Surrogate-model predictions

crystal  space group  system  theory  remark  result
3C-SiC  F-43m  Ge on Si's site next to a vacancy of Si  estimated HSE  shallow levels aren't counted  E(+/0) - E_VBM 0.06 eV
HfZrO4  Pc  Zn on Zr's site next to interstitial Na, an ordered alloy  ML-HSE  shallow levels aren't counted  E(-/3-) - E_VBM 5.33 eV
corundum (aluminium oxide)  -  beryllium substitutional on aluminum next to the cobalt interstitial  ML-estimated HSE  shallow levels aren't counted  E(3+/2+) - E_VBM 0.11 eV
alpha-quartz GeO2  P3121  Cl on O's site next to interstitial F  ML-HSE  shallow levels aren't counted  E(+/0) - E_VBM 0.81 eV
gallium(III) nitride  -  magnesium substitutional on gallium next to a tantalum substitutional on gallium  surrogate HSE  shallow levels aren't counted  E(+/0) - E_VBM 2.95 eV
sinoite (disilicon dinitride oxide)  -  beryllium substitutional on silicon next to a scandium substitutional on silicon  surrogate HSE  shallow levels aren't counted  E(-/2-) - E_VBM 1.88 eV
monoclinic hafnium dioxide  P2_1/c  fluorine substitutional on oxygen next to the copper interstitial  ML-predicted HSE  shallow levels aren't counted  E(0/2-) - E_VBM 5.37 eV
beta-trisilicon tetranitride  -  magnesium substitutional on silicon next to a sulfur substitutional on nitrogen  ML-predicted HSE  shallow levels aren't counted  E(2+/+) - E_VBM 0.05 eV